Surrogate-model predictions

Formula  Method  Remark  Ideal work of separation (W_sep) [J m-2]
F-43m GaAs(110) on Pm-3m CsPbF3(110)  estimated r2SCAN+rVV10  -  0.5
B2 TbZn(100)/pyrochlore Gd2Ti2O7(100) interface  estimated r2SCAN+rVV10  this method failed a lab check: work of separation  2.1
NaCl-type HgPo(110)/tetragonal BaTiO3(210) interface  estimated r2SCAN+rVV10  this method failed a lab check: work of separation  0.8
orthorhombic Mg2SiO4(100)/hexagonal BeO(11-20) interface  estimated r2SCAN+rVV10  -  0.9